Task: estimate the ML-DFT-r2SCAN result for Mo₂Co₃Pt₄ in C2/m, No. 12.
Answer: atomization energy per atom with SOC 5.3 eV atom⁻¹

Task: estimate the ML-DFT-r2SCAN result for Sc₈Ti₂NbAl₉Ni₄ in Cmm2, No. 35.
Answer: interband ε2 at 5 eV 8.2

Q: What does ML-r2SCAN+rVV10 give for Ag₈H₄CuN₄NiSe₄ in P4₂/mmc, No. 131?
A: The phonon free energy Fph(50 K) is 84 meV/atom.

Task: estimate the ML-r2SCAN+rVV10 result for GaTlTe₃ in Ama2, No. 40.
Answer: DOS effective mass md* of the conduction band 0.6 m_0

Q: What does ML-r2SCAN+rVV10 and r2SCAN give for Ag2GeTeS2 in Imm2?
A: The polaronic electron mass is 0.11 m_0.

Q: What does ML-r2SCAN+rVV10 give for Sr₃In₂P₄ in C2/c, No. 15 (at 300 K)?
A: The wave-like tunneling share of κL in percent is 11.

Task: estimate the ML-r2SCAN+rVV10 with HSE06 band edges result for the ZnRh₂O₄(110) (Fd-3m)/RbLaO₂(10-14) (R-3m) heterojunction.
Answer: band offset CBM(ZnRh₂O₄) − CBM(RbLaO₂) -1.7 eV

Task: estimate the ML-DFT-r2SCAN result for Mn₂WRh₉ in P4/mmm, No. 123.
Answer: plasma frequency along the direction where it is highest 4.8 eV